Estimated by a model fitted to DFT

ML-predicted r2SCAN run on HfO2 (space group Pca21), Cd migration by the vacancy mechanism, polar orthorhombic, on Hf's site, paired with a vacancy of Hf, charge -6 finished: migration barrier = 2.33 eV
ML-estimated HSE06 run on cubic indium oxide, In monovacancy complexed with vanadium in an interstitial position finished: binding energy (positive means attraction) for neutral pair from neutral constituents = 5.83 eV
ML-HSE06 run on wurtzite aluminum nitride, O–O complex (O_N–O_N) (remark: shallow levels aren't counted) finished: (0/2+) transition level above the valence band = 4.26 eV
ML-predicted HSE06 run on α-quartz SiO2 (space group P3221), Ca on Si's site next to Sn on Si's site (remark: shallow levels aren't counted) finished: (-/0) acceptor level above the valence band = 2.84 eV
ML-estimated HSE06 run on diamond cubic silicon, Cl–Cu complex (Cl_Si–Cuᵢ) (remark: shallow levels aren't counted) finished: (0/+) donor level above the valence band = 0.64 eV
ML-predicted HSE06 run on wurtzite GaN (space group P63mc), Mg on Ga's site next to Y on Ga's site finished: binding energy (positive means attraction) for neutral pair from neutral constituents = 0.08 eV
ML-predicted HSE06 run on 4H-silicon carbide, Fe–vacancy complex (Fe_Si–V_Si) finished: binding energy (positive means attraction) for Fe_Si× + V_Si× -> (Fe_Si-V_Si)× = 0.53 eV
surrogate HSE06 run on rutile germanium dioxide, vacancy–Co complex (V_O–Coᵢ) (remark: shallow levels aren't counted) finished: (2+/3+) triple donor level above the valence band = 1.57 eV